Estimates, from a fitted model

# ML-estimated bandgap [eV]; ML-estimated Young's modulus [gigapascals]
Nb6S25Sb3V is 1.3 37
BiOBr<sub>0.71</sub>I<sub>0.29</sub> is 2.0 54
CuCl<sub>2</sub>O<sub>3</sub>F<sub>2</sub> is 2.8 25
ScCu<sub>0.6</sub>Co<sub>0.4</sub>Ca<sub>0.01</sub>O<sub>2</sub> (R-3m, rhombohedral) is 3.1 150
Al0.1In0.9As is 0.62 73
Er<sub>1.4</sub>Tm<sub>0.6</sub>Ge<sub>2</sub>O<sub>7</sub> is 5.3 160
Nb<sub>0.25</sub>Ta<sub>0.75</sub>O<sub>0.89</sub>N is 2.1 340
Nd<sub>3</sub>Tm<sub>2</sub>NbO<sub>10</sub> is 3.9 190
NaNb<sub>2</sub>PS<sub>9.5</sub>O<sub>0.5</sub> is 1.8 32
Sr<sub>0.94</sub>Ca<sub>0.06</sub>P<sub>2</sub>H<sub>6</sub>O<sub>9</sub> is 7.4 48
InSb2Se4I is 1.3 34
Ga<sub>1.8</sub>Cu<sub>0.39</sub>S<sub>2.61</sub> is 2.6 76
Cs<sub>3</sub>Bi<sub>2</sub>F<sub>9</sub> is 4.8 30
Ge<sub>0.92</sub>Hf<sub>0.08</sub>O<sub>2</sub> is 4.9 150
NaCu<sub>3</sub>TiSe<sub>4</sub> is 1.8 44
Ba<sub>2</sub>HgO<sub>3</sub> is 2.9 66
Cs<sub>2</sub>Hg<sub>0.03</sub>Cd<sub>2.97</sub>Te<sub>4</sub> (Ibam, orthorhombic) is 2.4 25
Tl0.99K0.01GdS2 is 2.2 62
Er0.98Yb0.02AsO4 is 5.8 160
Ag<sub>1.94</sub>Li<sub>0.06</sub>HgSnS<sub>4</sub> is 1.4 39
ScBiS3 (Pnma) is 1.2 62
RbLaSe<sub>1.8</sub>S<sub>0.2</sub> is 3.0 51
Cd4SnS6 is 2.2 55
Cu<sub>0.07</sub>Ag<sub>0.93</sub>InTe<sub>2</sub> is 1.0 39